Values estimated by a neural network for possibly hypothetical materials.

| Formula | Space group | Functional | Electron effective mass [m_e] |
|---|---|---|---|
| Br₄GeTl₂ | I4₁32 | ML-r²SCAN+rVV10 | 0.5 |
| InMgS₄Y | Imma | ML-r2SCAN | 0.25 |
| GaIn₃O₆ | Pnma | ML-HSE06 with spin-orbit coupling where it matters, over all directions | 0.22 |
| RbSe₂Sm | R3̄m | ML-r²SCAN+rVV10 | 0.5 |
| BrCl₂NaSn | P2₁/m | ML-r²SCAN+rVV10 | 0.7 |
| La3Nd3Sb8Au6 | I-43d | ML-r²SCAN+rVV10 | 0.3 |
| Au₂F₁₂Mg | P4̄m2 | ML-r²SCAN+rVV10 | 1.6 |
| C₁₄H₃₂N₆ | P1̄ | ML-r2SCAN | 2.3 |
| AgAlAs₂Rb₂ | Ibam | ML-r²SCAN+rVV10 | 0.16 |
| BeCeSe₅Sr₂ | Cmc2₁ | ML-r2SCAN | 32 |
| letovicite (H₁₃N₃O₈S₂) | - | ML-r²SCAN+rVV10 | 0.6 |
| AsMgO₆Sb | P3̄1c | ML-r2SCAN | 0.4 |